{"compound": "cubic MgSe2(100) with a cubic GaSb(110) overlayer", "method": "ML-r2SCAN+rVV10", "remark": "this method failed a lab check", "ideal work of separation (W_sep) [J/m²]": 0.5}
{"compound": "ferroelectric orthorhombic HfO2(100) with a face-centered cubic Pd(111) overlayer", "method": "ML-r2SCAN+rVV10", "remark": "this method failed a lab check", "ideal work of separation (W_sep) [J/m²]": 1.5}